Calculated results with some random noise added

Calculations on the (Si_C + F_C) complex in 4H-SiC with approximate DFT-HSE06 yield a complex binding energy (F_C^- + Si_C^0 → (F_C–Si_C)^-, positive if bound) of 1.84 eV.

Calculations on the (V_Hf + Zr_Hf) complex in polar orthorhombic HfO2 [Pca2_1, orthorhombic] with approximate DFT-HSE06 (remark: Zr_Hf–v_Hf(0) has rearranged away from the named sites; the host may rearrange around Zr_Hf–v_Hf(0); the host may rearrange around Zr_Hf–v_Hf(-1); Zr_Hf–v_Hf can rearrange into a lower defect) yield a (0/-) thermodynamic transition level above the valence band edge of 1.79 eV.